Surrogate-model predictions

TiAl3(001) [I4/mmm] on CoSi2(111) [Fm-3m] | ML-predicted r2SCAN+rVV10 | W_sep 3.33 J/m^2
GdSb(100) [Fm-3m] on V2AlC(10-10) [P63/mmc] | ML-predicted r2SCAN+rVV10 | W_sep 1.75 J/m^2
Li(111) [Im-3m] on PtSb(10-10) [P63/mmc] | ML-predicted r2SCAN+rVV10 | W_sep 2.25 J/m^2
Ti2InN(0001) [P63/mmc] on PrHg(110) [Pm-3m] | ML-predicted r2SCAN+rVV10 | W_sep 2.7 J/m^2
V2AlC(0001) [P63/mmc] on InTe(111) [Fm-3m] | ML-predicted r2SCAN+rVV10 | W_sep 2.65 J/m^2
Rh2P(110) [Fm-3m] on Al(100) [Fm-3m] | ML-predicted r2SCAN+rVV10 | W_sep 3.3 J/m^2
Co2FeSi(110) [Fm-3m] on YScO3(100) [Pnma] | ML-predicted r2SCAN+rVV10 (remark: this method failed a lab check: work of separation) | W_sep 2.01 J/m^2
Pd(001) bonded to O-terminated delafossite-type PdCoO2(0001) | ML-predicted r2SCAN+rVV10 (remark: this method has passed no lab check, and failed one on pairs that react) | W_sep 2.54 J/m^2
P63/mmc Mg(10-10) on C2/c BiVO4(010) | ML-predicted r2SCAN+rVV10 (remark: this method failed a lab check: work of separation) | W_sep 1.52 J/m^2
I4/mcm Mo5Si3(110) on I4/mcm CuAl2(110) | ML-predicted r2SCAN+rVV10 | W_sep 3.31 J/m^2
Ru(0001) bonded to FeB-type TiSi(110) | ML-predicted r2SCAN+rVV10 (remark: this method has passed no lab check, and failed one on pairs that react) | W_sep 4.26 J/m^2
Ti(10-10) [P63/mmc] on TaO2(100) [P42/mnm] | ML-predicted r2SCAN+rVV10 | W_sep 3.91 J/m^2
Nb2C(100) [Pnma] on Ta5B6(010) [Cmmm] | ML-predicted r2SCAN+rVV10 | W_sep 4.39 J/m^2
MoSi2(101) [I4/mmm] on IrSi(101) [Pnma] | ML-predicted r2SCAN+rVV10 | W_sep 4.61 J/m^2
Mo5Si3(100) [I4/mcm] on SrTe(100) [Fm-3m] | ML-predicted r2SCAN+rVV10 (remark: this method failed a lab check: work of separation) | W_sep 1.38 J/m^2
K2PdCl4(001) [P4/mmm] on CdS(11-20) [P63mc] | ML-predicted r2SCAN+rVV10 | W_sep 0.31 J/m^2
Pmmn TaNi3(010) on Fm-3m Pt(100) | ML-predicted r2SCAN+rVV10 | W_sep 5.24 J/m^2
Pt2Si(112) [I4/mmm] on TiSb2(101) [I4/mcm] | ML-predicted r2SCAN+rVV10 | W_sep 2.07 J/m^2
YGe3(001) [Cmcm] on Nb2C(011) [Pnma] | ML-predicted r2SCAN+rVV10 | W_sep 2.66 J/m^2
CdF2(111) [Fm-3m] on BaCu4S3(010) [Cmcm] | ML-predicted r2SCAN+rVV10 | W_sep 0.67 J/m^2
Cu2GeS3(010) [Cc] on LaOS(111) [Cmce] | ML-predicted r2SCAN+rVV10 | W_sep 0.58 J/m^2
KCl(100) [Fm-3m] on Ca3BiN(100) [Pm-3m] | ML-predicted r2SCAN+rVV10 | W_sep 0.41 J/m^2
Hf5Si3(0001) [P63/mcm] on La2O3(0001) [P-3m1] | ML-predicted r2SCAN+rVV10 (remark: this method failed a lab check: work of separation) | W_sep 1.91 J/m^2
Fm-3m ZrN(100) on Fm-3m Rb2S(111) | ML-predicted r2SCAN+rVV10 (remark: this method failed a lab check: work of separation) | W_sep 0.36 J/m^2
Nd(0001) [P63/mmc] on WS2(0001) [P63/mmc] | ML-predicted r2SCAN+rVV10 (remark: this method failed a lab check: work of separation) | W_sep 1.12 J/m^2
Ag(001) bonded to monoclinic tungsten trioxide-type WO3(010) | ML-predicted r2SCAN+rVV10 (remark: this method failed a lab check: a work of adhesion's change between two substrates) | W_sep 0.65 J/m^2
Cu(111) bonded to rhombohedral perovskite-type LaAlO3(10−14) | ML-predicted r2SCAN+rVV10 (remark: this method failed a lab check: a work of adhesion's change between two substrates) | W_sep 1.06 J/m^2
CuAu(101) bonded to B-terminated aluminium diboride-type VB2(0001) | ML-predicted r2SCAN+rVV10 (remark: this method has passed no lab check, and failed one on pairs that react) | W_sep 2.85 J/m^2
Ga(010) bonded to Mo-terminated cubic perovskite-type SrMoO3(001) | ML-predicted r2SCAN+rVV10 (remark: this method has passed no lab check, and failed one on pairs that react) | W_sep 1.5 J/m^2
In(110) [I4/mmm] on Rb2Se(111) [Fm-3m] | ML-predicted r2SCAN+rVV10 (remark: this method failed a lab check: work of separation) | W_sep 0.47 J/m^2
Co(0001) bonded to C40-type NbSi2(0001) | ML-predicted r2SCAN+rVV10 (remark: this method has passed no lab check, and failed one on pairs that react) | W_sep 4.26 J/m^2
AgInTe2(110) [I-42d] on BaTiO3(210) [P4mm] | ML-predicted r2SCAN+rVV10 | W_sep 0.78 J/m^2